formula & symmetry & theory & result \\
\hline
Th2ZrTiS8 & P-1 & ML-r2SCAN and r2SCAN+rVV10 & lattice contribution to the static dielectric constant 25 \\
HfMn$_{6}$Au$_{6}$ & Imm2 & ML-r2SCAN & resistivity × MFP, worst axis 39 ×10⁻¹⁶ Ω m² \\